film of aluminum (111) on disilicon dinitride oxide (110) by ML-r2SCAN+rVV10 with HSE06 band edges -> barrier height ΦBn 3.8 eV
film of ruthenium aluminide (110) on quartz-type germanium dioxide (0001) by ML-r2SCAN+rVV10 with HSE06 band edges -> barrier height ΦBn 0.5 eV
film of sodium (110) on magnesium titanate (0001) by ML-r2SCAN+rVV10 with HSE06 band edges -> barrier height ΦBn 0.6 eV
film of niobium (110) on lithium gallate (010) by ML-r2SCAN+rVV10 with HSE06 band edges -> barrier height ΦBn 0.9 eV
film of thallium (0001) on copper aluminum oxide (01−12) by ML-r2SCAN+rVV10 with HSE06 band edges -> barrier height ΦBn 1.2 eV
film of titanium nitride (001) on hafnium silicate (101) by ML-r2SCAN+rVV10 with HSE06 band edges -> barrier height ΦBn 2.8 eV
film of titanium nitride (001) on gallium nitride (11−20) by ML-r2SCAN+rVV10 with HSE06 band edges -> barrier height ΦBn 0.8 eV
Cd(0001) on LiF(001) (rock salt structure) by ML-r2SCAN+rVV10 with HSE06 band edges -> barrier height ΦBn 5.9 eV
film of osmium (0001) on lanthanum oxyorthosilicate (−101) by ML-r2SCAN+rVV10 with HSE06 band edges -> barrier height ΦBn 3.1 eV
film of lanthanum (001) on barium oxide (001) by ML-r2SCAN+rVV10 with HSE06 band edges -> barrier height ΦBn -0.1 eV
Pt(111) on BeO(11−20) (wurtzite structure) by ML-r2SCAN+rVV10 with HSE06 band edges -> barrier height ΦBn 6.0 eV
film of CuPd (110) on magnesium fluoride (100) by ML-r2SCAN+rVV10 with HSE06 band edges -> barrier height ΦBn 3.0 eV
film of CuZn (110) on α-cristobalite-type silica (001) by ML-r2SCAN+rVV10 with HSE06 band edges -> barrier height ΦBn 3.4 eV
film of gallium (010) on calcium fluoride (110) by ML-r2SCAN+rVV10 with HSE06 band edges -> barrier height ΦBn 4.2 eV
film of rhodium (001) on magnesium silicon nitride (100) by ML-r2SCAN+rVV10 with HSE06 band edges -> barrier height ΦBn 3.4 eV
film of CuAu (101) on La-terminated lanthanum oxyorthosilicate (010) by ML-r2SCAN+rVV10 with HSE06 band edges -> barrier height ΦBn 2.9 eV